Surrogate-model predictions

Within ML-HSE06, hafnium at an oxygen site next to an extra, interstitial hydrogen atom in monoclinic HfO2 is found to have a binding energy (positive if they attract) (Hf_O(0) + H_i(+1) → Hf_O–H_i(+1)) of 1.52 eV.